Surrogate-model predictions

Compound; Symmetry; Case; Theory; Remark; Result
beta-Si3N4; P63/m; P on Si's site next to Sc on Si's site; ML-hybrid DFT (HSE06); shallow levels aren't counted; (2−/4−) defect level above the top of the valence band 5.47 eV
corundum (Al2O3); -; Zr_Al–N_i pair; ML-predicted hybrid DFT (HSE06); -; E_bind (> 0 is attractive) for Fermi energy at the valence band edge -0.91 eV
In2O3; Ia-3; N migration by the interstitial mechanism, bixbyite, charge +5; ML-estimated hybrid DFT (HSE06); -; migration barrier 1.6 eV
TiO2; P42/mnm; Ag migration by the interstitial mechanism, rutile, charge +3; ML-estimated DFT (r2SCAN); -; migration barrier 0.73 eV
sinoite (Si2N2O); -; I_O–O_i pair; surrogate hybrid DFT (HSE06); shallow levels aren't counted; (1+/0) defect level above the top of the valence band 2.15 eV
quartz-type GeO2; -; Sc_Ge–Mn_i pair; surrogate hybrid DFT (HSE06); shallow levels aren't counted; (2+/1+) defect level above the top of the valence band 0.58 eV
3C-SiC; F-43m, No. 216; Cl_C–H_i pair; estimated hybrid DFT (HSE06); shallow levels aren't counted; (1+/0) defect level above the top of the valence band 2.19 eV
diamond (C); -; V_C–N_i pair; ML-predicted hybrid DFT (HSE06); -; E_bind (> 0 is attractive) for neutral defects 6.55 eV